| formula | space group | functional | ΔE$_{f}$ [eV atom⁻¹] |
|---|---|---|---|
| ScTa$_{2}$C$_{3}$ | Pm, No. 6 | ML-GGA-PBEsol | -0.72 |